Values estimated by a neural network for real and hypothetical materials (not simulated directly):

Crystal & Symmetry & Method & Remark & Result \\
\hline
Ir(111) on In2O3(11−20) (corundum structure) & - & ML-r2SCAN+rVV10 & this method failed a lab check & work of separation 1.85 J m-2 \\
C14H20O3S & C2 & ML-r²SCAN & - & electron band mass 6.3 m0 \\